## Ba2Ca3Sb4 [P21/c], Ho on Ca's site
ML-r²SCAN with HSE06 band edges results
remark: further charges may be stable; 4f levels left out
transition level ε(1+/0) measured from the VBM: 0.69 eV

## BaAgZn [#12]
ML-r2SCAN results
enthalpy of formation: -0.24 eV/atom

## Ca2InPN4 [#31], indium antisite on the calcium site
ML-DD-RSH-CAM results
remark: further charges may be stable
transition level ε(1+/0) measured from the VBM: 2.91 eV

## niobium metal (Nb), isolated Pt solute atom
ML-r2SCAN results
dissolution energy from the elemental solute: -1.91 eV

## amorphous 60In2O3–20.8WO3–19.2ZnO (mol%)
ML-r2SCAN results
remark: a learned potential made the glass
DC dielectric constant: 17.3

## Si1−xGex (x = 0.90625)/GaAs1−xPx (x = 0.0625) heterostructure, (110) orientation, at the in-plane lattice constant of Si0.25Ge0.75
ML-HSE06 with spin–orbit coupling results
remark: this method failed a lab check
barrier height for electrons going from Si0.09375Ge0.90625 to GaAs0.9375P0.0625: 0.05 eV

## amorphous 36.1Al2O3–39.5TiO2–24.5SrO (mol%)
ML-r²SCAN+rVV10 results
remark: a learned potential made the glass
density (d): 3.57 g cm⁻³

## Mn2V2O7 [Cmcm], (010) surface
ML-r²SCAN+U+rVV10 results
E_vac − E_VBM: 6.63 eV

## K3Ti11SiO23 (1-10) [#2], from the bulk band edges
ML-HSE06 results
E_vac − E_VBM: 3.60 eV

## tetragonal InGaP2 (112) [zincblende (110)] on top of cubic ScPdSb (110)
ML-r²SCAN+rVV10 with HSE06 band edges results
barrier height for holes going from InGaP2 to ScPdSb: -1.06 eV

## LaPd5/H-terminated diamond (001)
ML-r²SCAN with HSE06 band edges results
remark: this method failed a lab check
Ec − EF at the interface: 3.87 eV

## Ag4TeSe5 [#1]
ML-r²SCAN+rVV10 results
enthalpy of formation: -0.03 eV/atom

## lithium trititanate (Li2Ti3O7) [#186]
ML-HSEsol results
enthalpy of formation: -2.99 eV/atom

## Zr [P63/mmc], dilute Si solute
ML-r2SCAN results
dissolution energy from the elemental solute: -0.98 eV

## a-La0.78Al0.16Hf0.06O0.612N0.612
ML-r²SCAN+rVV10 results
remark: a learned potential made the glass
density (d): 6.08 g cm⁻³

## Sc6ZrO7 [#12]
ML-r2SCAN results
electrical resistivity at 300 K: 55 micro-ohm cm

## BP [F-43m]
ML-HSEsol results
estimated E_gap: 1.94 eV

## ZrC (001) with a Pd (111) overlayer
ML-r²SCAN+rVV10 results
remark: this method failed a lab check
work of separation (WoS): 3.24 J/m²

## Gly (C2H5O2N) [#4], (100)-oriented surface
ML-r²SCAN+rVV10 results
specific surface energy: 0.20 J/m²

## YTiNbIr2 [#119]
ML-r2SCAN results
incompressibility: 169 GPa

## Cr3Ti(PO4)6 [P1], (001) surface, from the bulk band edges
ML-HSE06 results
E_vac − E_VBM: 9.15 eV

## NiV2O6 [P-1], (101) surface
an ML model of the study of adsorption in HSE06+D4 (starting from r²SCAN's structures) results
HSE06-D4 adsorption energy of NH3: -1.16 eV

## Sr3PbSeS3 [P4/mmm]
ML-HSE06 results
estimated E_gap: 1.52 eV

## PbZrO3/KTaxNb1−xO3 (x = 0.75) heterostructure, (001) orientation, at the in-plane lattice constant of K0.5Ag0.5TaO3
an ML model of a dielectric-dependent hybrid with spin–orbit coupling results
remark: this method failed a lab check
barrier height for electrons going from PbZrO3 to KTa0.75Nb0.25O3: -0.71 eV

## hexagonal BaAg5 (0001)/hexagonal AuSn (0001) junction
ML-r²SCAN+rVV10 results
remark: this method failed a lab check
work of interfacial separation: 2.00 J/m²

## amorphous 47.3Al2O3–34.5Y2O3–18.2SiO2 (mol%)
an ML model of a learned potential results
mass per unit volume: 3.83 g cm⁻³

## monolayer PtSe2/NbSe2 interface
ML-r²SCAN+rVV10 with HSE06 band edges results
remark: this method failed a lab check
Ec − EF at the interface: 1.34 eV

## Nb2O5 (111) with a Tl (0001) overlayer
ML-r²SCAN+rVV10 with HSE06 band edges results
Ec − EF at the interface: 0.50 eV

## C20Te2F14 [#12]
ML-r²SCAN+rVV10 results
mh*: 2.77 m_0

## CsVO(NO4) [#19]
ML-HSE06 results
optical dielectric constant: 2.51

## amorphous 83.5Ta2O5–16.5PbO (mol%)
ML-r²SCAN with HSE06's shift results
remark: a learned potential made the glass; this method failed a lab check
estimated Tauc gap energy ET: 4.53 eV

## CaLa2ZnO5 (001) [#62], from the bulk band edges
ML-r2SCAN results
E_vac − E_VBM: 4.13 eV